Machine-learning estimates, not calculations

- TaRu(101) (P4/mmm) deposited on CdSe(100) (F-43m): ML-predicted r2SCAN+rVV10 (remark: this method failed a lab check: work of separation) work of separation (WoS) 2.17 J/m2